Approximate values from a learned model for known or invented materials.

ML-r2SCAN run on Au2Co3P (P63/mmc) finished: interband part of Im ε(ω) at a photon energy of 1.25 eV = 36
ML-r2SCAN run on HfIr4Si4 (P42/n) finished: interband part of Im ε(ω) at a photon energy of 1.25 eV = 16
ML-r2SCAN run on AlCuFe5Ga4Zn5 (P21/m) finished: interband part of Im ε(ω) at a photon energy of 1.25 eV = 31
ML-r2SCAN run on CrGeRh4Zn2 (P4/mmm) finished: interband part of Im ε(ω) at a photon energy of 1.25 eV = 33
ML-r2SCAN run on AgFInW2 (I4mm) finished: interband part of Im ε(ω) at a photon energy of 1.25 eV = 16
ML-r2SCAN run on Ag2S4SnTm (P-3m1) finished: interband part of Im ε(ω) at a photon energy of 1.25 eV = 1.5
ML-r2SCAN run on Be5Ni2 (P6/mmm) finished: interband part of Im ε(ω) at a photon energy of 1.25 eV = 21
ML-r2SCAN run on Ag2CrGa (Cm) finished: interband part of Im ε(ω) at a photon energy of 1.25 eV = 34
ML-r2SCAN run on Sr2Ca2Zn26Si3AgPt7 (Pmmn) finished: interband part of Im ε(ω) at a photon energy of 1.25 eV = 31
ML-r2SCAN run on BRh2Sr3 (Cmmm) finished: interband part of Im ε(ω) at a photon energy of 1.25 eV = 14
ML-r2SCAN run on AlSn2Zr3 (P4/mmm) finished: interband part of Im ε(ω) at a photon energy of 1.25 eV = 20
ML-r2SCAN run on AuInZr6 (P4/mmm) finished: interband part of Im ε(ω) at a photon energy of 1.25 eV = 43
ML-r2SCAN run on Y2Mg2Ge3Pd3 (Pca21) finished: interband part of Im ε(ω) at a photon energy of 1.25 eV = 19
ML-r2SCAN run on Hf6TcFe5 (Immm) finished: interband part of Im ε(ω) at a photon energy of 1.25 eV = 18
ML-r2SCAN run on C3FeTa2 (Pbam) finished: interband part of Im ε(ω) at a photon energy of 1.25 eV = 26
ML-r2SCAN+rVV10 run on TiCuSc (Pmma) finished: interband part of Im ε(ω) at a photon energy of 1.25 eV = 31
ML-r2SCAN run on LaP2Pd5 (Immm) finished: interband part of Im ε(ω) at a photon energy of 1.25 eV = 21
ML-r2SCAN run on Sc2NiAg (P4/mmm) finished: interband part of Im ε(ω) at a photon energy of 1.25 eV = 7
ML-r2SCAN run on ordered Ti0.75Zr0.25Rh3 (P4/mmm) finished: interband part of Im ε(ω) at a photon energy of 1.25 eV = 46
ML-r2SCAN run on Al8Pt4Tm (P-1) finished: interband part of Im ε(ω) at a photon energy of 1.25 eV = 26
ML-r2SCAN run on SrCa2Al33 (P4/mmm) finished: interband part of Im ε(ω) at a photon energy of 1.25 eV = 66
ML-r2SCAN run on Hf2Ir8LaRa6V3 (Cmmm) finished: interband part of Im ε(ω) at a photon energy of 1.25 eV = 20
ML-r2SCAN run on Ag3Mg8Ni6Rh2Sn7 (Pmmn) finished: interband part of Im ε(ω) at a photon energy of 1.25 eV = 19
ML-r2SCAN run on Sc6Bi5 (Ibam) finished: interband part of Im ε(ω) at a photon energy of 1.25 eV = 16
ML-r2SCAN run on Ca8PtZn2 (C2/m) finished: interband part of Im ε(ω) at a photon energy of 1.25 eV = 18
ML-r2SCAN run on AsCo2Ti5 (Amm2) finished: interband part of Im ε(ω) at a photon energy of 1.25 eV = 37
ML-r2SCAN run on Cu3FeTa4 (P-6m2) finished: interband part of Im ε(ω) at a photon energy of 1.25 eV = 39
ML-r2SCAN+rVV10 run on BaZnAl3 (Pmn21) finished: interband part of Im ε(ω) at a photon energy of 1.25 eV = 26
ML-r2SCAN run on AgAu3Ba2Cd4 (P-4m2) finished: interband part of Im ε(ω) at a photon energy of 1.25 eV = 27
ML-r2SCAN run on Al2LaNi3 (P6/mmm) finished: interband part of Im ε(ω) at a photon energy of 1.25 eV = 23
ML-r2SCAN run on Ca2GaPdZn12 (P-31m) finished: interband part of Im ε(ω) at a photon energy of 1.25 eV = 41
ML-r2SCAN run on Co10CuLa4Pt (R3) finished: interband part of Im ε(ω) at a photon energy of 1.25 eV = 35